Estimates, from a fitted model

For each compound: ML-estimated lattice constant a [Å]; ML-estimated incompressibility [GPa]; ML-estimated Debye temperature [K]; ML-estimated thermal conductivity [W/m·K]
tetragonal YbAl₈Cu₄ (I4/mmm, no. 139): 8.9 110 449 36.9
Sr2CaSi2O7 (P-421m): 7.8 100 494 1.94
cubic Al₀.₀₉Pd₀.₉₁ (Fm-3m, no. 225): 7.5 190 280 49.0
Tl6Cl4O (P4/mnc): 9.6 21 110 0.369
cubic Mg₀.₉₂Sr₀.₀₈F₂ (Fm-3m, no. 225): 5.67 90 564 7.3
tetragonal Cu₂.₁Zn₀.₃₁₂Cd₀.₇₂₈Sn₀.₅₃Si₀.₄₃Se₄ (I-4, no. 82): 5.88 62 232 1.62
cubic K₂Mn₂Cr₃O₁₂ (P2₁3, no. 198): 7.2 35 327 2.43
TmWSb2 (P4/nmm): 4.16 100 233 11.9